Estimated by a model fitted to DFT

Q: What does ML-predicted HSE06 give for bromine replacing an oxygen atom paired with sulfur on the oxygen site in monoclinic HfO2?
A: The pair binding energy at total charge +5 is 0.09 eV.

Q: What does estimated HSE06 give for the Si_i defect as a nearest neighbour of an interstitial Cr atom in diamond cubic Si (space group Fd-3m)?
A: The complex binding energy, Cr_i(+1) + Si_i(-1) → Cr_i–Si_i(0) is 2.24 eV.

Task: estimate the ML-HSE06 result for a nearest-neighbor pair of a nickel interstitial and boron on the silicon site in 3C-SiC.
Answer: binding energy for B_Si(-1) + Ni_i(0) → B_Si–Ni_i(-1) 0.69 eV

Q: What does ML-predicted HSE06 give for a vacancy left by a missing O atom in the first coordination shell of Ta occupying one Al site in α-Al2O3 (space group R-3c)?
A: The fixed-charge binding energy (q = +1) is 1.47 eV.